Output of a DFT surrogate for possibly hypothetical materials.

Task: estimate the ML-r²SCAN+rVV10 with HSE06 band edges result for Cmce Ba5Sb4(100) on I-4 Cu2NiSnS4(001).
Answer: VBM of Ba$_{5}$Sb$_{4}$ relative to Cu$_{2}$NiSnS$_{4}$ 0.45 eV